{"formula": "CaSe (100)/SrNb2O6 (010) junction", "xc": "ML-r2SCAN+rVV10 with HSE06 band edges", "valence band step from SrNb2O6 to CaSe [eV]": 2.9}
{"formula": "GaAs0.5Sb0.5/AlAs0.375Sb0.625 heterojunction on a (001) InP substrate", "xc": "ML-HSE06+SOC", "remark": "this method failed a lab check", "conduction band step from GaAs0.5Sb0.5 to AlAs0.375Sb0.625 [eV]": 0.4}
{"formula": "Ir3Ag on amorphous Al2O3", "xc": "ML-r2SCAN", "remark": "a learned potential made the glass", "unrelaxed Wad [J/m2]": 1.0}
{"formula": "AsSbS4", "sg": "P-1", "xc": "ML-HSE06", "predicted energy band gap [eV]": 2.3}
{"formula": "In0.375Al0.625As/Al0.3125In0.6875As0.25Sb0.75 heterojunction on a (110) Ge substrate", "xc": "ML-HSE06+SOC", "remark": "this method failed a lab check", "valence band step from Al0.3125In0.6875As0.25Sb0.75 to In0.375Al0.625As [eV]": -1.2}
{"formula": "hexagonal La10Hf2Hg2Se9 (lanthanum hafnium mercury selenide)", "sg": "P63/mmc", "case": "(20-21)-oriented surface", "xc": "ML-r2SCAN+rVV10", "WF [eV]": 2.9}
{"formula": "orthorhombic Sc-W-Ru compound Sc2WRu3", "sg": "Cmmm", "xc": "ML-r2SCAN", "enthalpy of formation [eV per atom]": -0.5}
{"formula": "BaAg2GeSe2S2", "sg": "C2", "case": "(20-1) surface", "xc": "ML-r2SCAN+rVV10", "E_surf [J/m2]": 0.5}
{"formula": "monoclinic KNaTa2O6 (potassium sodium tantalum oxide)", "sg": "P21", "xc": "ML-r2SCAN", "static dielectric constant κ": 66}
{"formula": "Sc4Rh2PdAu", "sg": "R-3m", "xc": "ML-r2SCAN", "plasma frequency [eV]": 5.5}
{"formula": "Sm15Sn22As17", "sg": "P6/m", "xc": "ML-r2SCAN+rVV10", "remark": "4f levels left out", "predicted energy band gap [eV]": 0.0}
{"formula": "AlN (10-10)/HfO2 (010) (Pbca) junction", "xc": "ML-r2SCAN+rVV10 with HSE06 band edges", "valence band step from HfO2 to AlN [eV]": 1.5}